{"compound": "Ni12Ga3Sn", "space_group": "P4/mmm", "system": "(210) surface", "method": "ML-DFT (r2SCAN)", "work function [eV]": 4.56}
{"compound": "Pt₄In₃Mg₇Nd", "space_group": "P6₃mc, #186", "system": "(101̄0)-oriented surface", "method": "ML-r²SCAN+rVV10", "work function [eV]": 3.63}
{"compound": "ThHfSeS₂", "space_group": "P3̄, #147", "system": "(011̄1)-oriented surface", "method": "ML-DFT (r2SCAN)", "work function [eV]": 3.56}
{"compound": "Al₃AuRh₂", "space_group": "P4/mmm, #123", "system": "(110)-oriented surface", "method": "ML-DFT (r2SCAN)", "work function [eV]": 4.91}
{"compound": "ThCuAu8", "space_group": "Cmcm", "system": "(010) surface", "method": "ML-DFT (r2SCAN)", "work function [eV]": 4.81}
{"compound": "Ta", "space_group": "P63/mmc", "system": "(10-10) surface", "method": "ML-r²SCAN+D4", "work function [eV]": 4.20}
{"compound": "Ag₃PdSc₄", "space_group": "P4/mmm, #123", "system": "(100)-oriented surface", "method": "ML-DFT (r2SCAN)", "work function [eV]": 3.59}
{"compound": "In₆PdSr₂", "space_group": "P3̄m1, #164", "system": "(101̄0)-oriented surface", "method": "ML-DFT (r2SCAN)", "work function [eV]": 3.07}
{"compound": "GdBe₂O₃", "space_group": "Immm, #71", "system": "(013)-oriented surface", "method": "ML-r²SCAN+rVV10", "work function [eV]": 2.93}
{"compound": "Nb4AlGeC2", "space_group": "P-6m2", "system": "(0001) surface", "method": "ML-DFT (r2SCAN)", "work function [eV]": 4.77}
{"compound": "CuBa₃N", "space_group": "Pm3̄m, #221", "system": "(111)-oriented surface", "method": "ML-DFT (r2SCAN)", "work function [eV]": 2.46}
{"compound": "NiAuCa", "space_group": "Pnma, #62", "system": "(101)-oriented surface", "method": "ML-DFT (r2SCAN)", "work function [eV]": 2.78}
{"compound": "Ni₂MoTi", "space_group": "Fm3̄m, #225", "system": "(311)-oriented surface", "method": "ML-r²SCAN+rVV10", "work function [eV]": 4.13}
{"compound": "Be₂Co₃B", "space_group": "Cmcm, #63", "system": "(001)-oriented surface", "method": "ML-DFT (r2SCAN)", "work function [eV]": 4.81}
{"compound": "Ir₂AlO₆", "space_group": "P4₂/mnm, #136", "system": "(211)-oriented surface", "method": "ML-DFT (r2SCAN)", "work function [eV]": 5.93}
{"compound": "Ni₃CoTi₄", "space_group": "R3̄m, #166", "system": "(0001)-oriented surface", "method": "ML-DFT (r2SCAN)", "work function [eV]": 3.62}
{"compound": "Pt₄Bi₂Hg", "space_group": "Pm3̄m, #221", "system": "(221)-oriented surface", "method": "ML-DFT (r2SCAN)", "work function [eV]": 4.35}
{"compound": "RuBa₃P₃", "space_group": "Cmce, #64", "system": "(041)-oriented surface", "method": "ML-DFT (r2SCAN)", "work function [eV]": 2.27}
{"compound": "Sn₃B", "space_group": "I4/m, #87", "system": "(110)-oriented surface", "method": "ML-DFT (r2SCAN)", "work function [eV]": 4.26}
{"compound": "Fe₃MnTa₂", "space_group": "R3̄m, #166", "system": "(112̄3)-oriented surface", "method": "ML-DFT (r2SCAN)", "work function [eV]": 4.24}
{"compound": "AlBeMgN", "space_group": "P6₃/mmc, #194", "system": "(101̄0)-oriented surface", "method": "ML-DFT (r2SCAN)", "work function [eV]": 3.28}
{"compound": "Mg₅B₁₂", "space_group": "R3̄m, #166", "system": "(011̄5)-oriented surface", "method": "ML-DFT (r2SCAN)", "work function [eV]": 3.85}
{"compound": "Ho3AuSi", "space_group": "Cmmm", "system": "(010) surface", "method": "ML-DFT (r2SCAN)", "work function [eV]": 3.31}
{"compound": "Pt₆NiMo", "space_group": "C2/m, #12", "system": "(312̄)-oriented surface", "method": "ML-DFT-LDA", "work function [eV]": 5.63}